CdSm$_2$Te$_4$ (I-4, #82) by ML-HSE06 with spin-orbit coupling where it matters, over all directions → effective mass of electrons 0.45 m₀
TbMn3O6 (P63/mmc) by ML-r²SCAN+U → effective mass of electrons 1.96 m₀
SiAs$_{36}$Pb$_3$ (P6$_3$, #173) by ML-r²SCAN → effective mass of electrons 0.54 m₀
La$_4$NiW$_3$O$_{16}$ (P2$_1$/c, #14) by ML-r²SCAN+U → effective mass of electrons 5.0 m₀
Zr$_3$H$_9$IN$_6$O (P-1, #2) by ML-r²SCAN+rVV10 → effective mass of electrons 3.3 m₀
monocalcium gallate (Fddd, #70) by ML-r²SCAN+U → effective mass of electrons 0.36 m₀
RbYSbH (P6$_3$mc, #186) by ML-r²SCAN → effective mass of electrons 0.56 m₀
SrCa$_2$S$_3$ (P-3m1, #164) by ML-r²SCAN → effective mass of electrons 0.44 m₀
LiInUCl$_6$ (P-31c, #163) by ML-r²SCAN+U+rVV10 → effective mass of electrons 26.5 m₀
KCs$_2$YCl$_6$ (Ibca, #73) by ML-r²SCAN+rVV10 → effective mass of electrons 1.93 m₀
NaTlF$_4$ (P4/mmm, #123) by ML-r²SCAN+rVV10 → effective mass of electrons 0.55 m₀
RaCoO$_2$ (Cmcm, #63) by ML-r²SCAN+U → effective mass of electrons 0.82 m₀
Ra6Ta4Ge3Pb5O30 (C2/c) by ML-r²SCAN, without spin-orbit coupling, over all directions → effective mass of electrons 1.06 m₀
Cs2CdSn (Cmcm) by ML-r²SCAN → effective mass of electrons 0.62 m₀
NaAgCr$_2$O$_7$ (Pnma, #62) by ML-r²SCAN → effective mass of electrons 5.6 m₀
Rb2MnS2 (Immm) by ML-r²SCAN+rVV10 → effective mass of electrons 0.66 m₀
TiNbO$_4$ (I4$_1$md, #109) by ML-r²SCAN+U → effective mass of electrons 1.68 m₀
CsK$_5$Mg$_6$F$_{18}$ (Cc, #9) by ML-r²SCAN+rVV10 → effective mass of electrons 0.55 m₀
MoAgAsS (P6$_3$mc, #186) by ML-r²SCAN → effective mass of electrons 0.43 m₀
TlAl$_3$(LaO$_3$)$_4$ (R32, #155) by ML-r²SCAN → effective mass of electrons 0.66 m₀
CsGa(SeO$_4$)$_2$ (R-3, #148) by ML-r²SCAN+rVV10 → effective mass of electrons 0.56 m₀
La2CuGaS5 (R3c) by ML-r²SCAN → effective mass of electrons 0.64 m₀
CoSbS (P213) by ML-r²SCAN → effective mass of electrons 3.4 m₀
RbKBa4SbAsO2 (Pmma) by ML-r²SCAN+rVV10 → effective mass of electrons 0.35 m₀
Ba$_2$GaCu$_2$AuSe$_5$ (P2$_1$/c, #14) by ML-r²SCAN → effective mass of electrons 0.48 m₀
CsRhF$_6$ (R-3, #148) by ML-r²SCAN → effective mass of electrons 39 m₀
La$_2$ZnPdO$_6$ (R-3, #148) by ML-HSE06 with spin-orbit coupling where it matters, over all directions → effective mass of electrons 1.13 m₀
RbNaHfS$_3$ (C2/m, #12) by ML-r²SCAN → effective mass of electrons 0.96 m₀
Mg$_2$GaAsN$_4$ (I-4, #82) by ML-HSE06 with spin-orbit coupling where it matters, over all directions → effective mass of electrons 0.28 m₀
RbTlPb$_2$F$_6$ (R3, #146) by ML-r²SCAN+rVV10 → effective mass of electrons 1.18 m₀
RhSb3(AsO4)4 (Pm) by ML-r²SCAN+U → effective mass of electrons 1.02 m₀
Na$_2$MgFeV$_2$O$_8$ (C2/m, #12) by ML-r²SCAN+U → effective mass of electrons 5.1 m₀